# Surrogate-model predictions for materials that may not exist (not simulated directly)

Bi$_3$Ag/a-HfO$_2$ interface by ML-r2SCAN (remark: a learned potential made the glass) => unrelaxed interfacial separation energy per unit area 0.23 J/m^2
Cd$_3$Ti/a-Al$_2$O$_3$ interface by ML-r2SCAN (remark: a learned potential made the glass) => unrelaxed interfacial separation energy per unit area 0.98 J/m^2
crystalline HfLu/a-ZrO$_2$ interface by ML-r2SCAN (remark: a learned potential made the glass) => unrelaxed interfacial separation energy per unit area 5.09 J/m^2
MoRu/a-Al$_2$O$_3$ interface, with 2 interfacial O atoms per nm² by ML-r2SCAN (remark: a learned potential made the glass) => unrelaxed interfacial separation energy per unit area 2.16 J/m^2
Ru3Ba on amorphous ZrO2 by ML-r2SCAN (remark: a learned potential made the glass) => unrelaxed interfacial separation energy per unit area 2.07 J/m^2
crystalline Pd$_3$Ir/a-Al$_2$O$_3$ interface by ML-r2SCAN (remark: a learned potential made the glass) => unrelaxed interfacial separation energy per unit area 1.11 J/m^2
Zn3Sb on amorphous HfO2 by ML-r2SCAN (remark: a learned potential made the glass) => unrelaxed interfacial separation energy per unit area 0.84 J/m^2
W3Co on amorphous ZrO2 with 4.5 O/nm² between them by ML-r2SCAN (remark: a learned potential made the glass) => unrelaxed interfacial separation energy per unit area 3.21 J/m^2
crystalline TaZrC$_2$/a-SiO$_2$ interface by ML-r2SCAN (remark: a learned potential made the glass) => unrelaxed interfacial separation energy per unit area 1.05 J/m^2
Tc$_3$Ni/a-HfO$_2$ interface by ML-r2SCAN (remark: a learned potential made the glass) => unrelaxed interfacial separation energy per unit area 2.39 J/m^2
crystalline Ir$_3$Zr/a-SiO$_2$ interface by ML-r2SCAN (remark: a learned potential made the glass) => unrelaxed interfacial separation energy per unit area 1.79 J/m^2
Be$_3$Mo/a-Al$_2$O$_3$ interface by ML-r2SCAN (remark: a learned potential made the glass) => unrelaxed interfacial separation energy per unit area 2.69 J/m^2
crystalline Sr$_3$Sc/a-Al$_2$O$_3$ interface by ML-r2SCAN (remark: a learned potential made the glass) => unrelaxed interfacial separation energy per unit area 3.11 J/m^2
Mg$_3$Al/a-ZrO$_2$ interface, with 7 interfacial O atoms per nm² by ML-r2SCAN (remark: a learned potential made the glass) => unrelaxed interfacial separation energy per unit area 3.59 J/m^2
crystalline WTaN2 on amorphous Al2O3 by ML-r2SCAN (remark: a learned potential made the glass) => unrelaxed interfacial separation energy per unit area 1.19 J/m^2
crystalline Nb$_3$TiN$_4$/a-HfO$_2$ interface by ML-r2SCAN (remark: a learned potential made the glass) => unrelaxed interfacial separation energy per unit area 1.95 J/m^2